Estimated by a model fitted to DFT

* tetragonal HfH₂(101)/tetragonal Cu₂WS₄(001): surrogate r2SCAN+rVV10 (remark: this method failed a lab check: work of separation) work per unit area to separate the interface into two free surfaces 0.78 J m-2
* Pbcn W2C(010) on P63/mmc CrSb(10-10): surrogate r2SCAN+rVV10 work per unit area to separate the interface into two free surfaces 2.96 J m-2
* fcc Al(110)/orthorhombic LaFeO₃(100): surrogate r2SCAN+rVV10 (remark: this method failed a lab check: work of separation) work per unit area to separate the interface into two free surfaces 1.83 J m-2
* cubic HfRu(100)/hexagonal Ti(0001): surrogate r2SCAN+rVV10 work per unit area to separate the interface into two free surfaces 5.4 J m-2